Machine-learning estimates, not calculations

ML-estimated HSE06 predicts that the B_Si-Sr_Si complex in quartz (SiO2) in P3221 has an energy gain upon B_Si(-1) + Sr_Si(0) → B_Si–Sr_Si(-1) of 1.89 eV.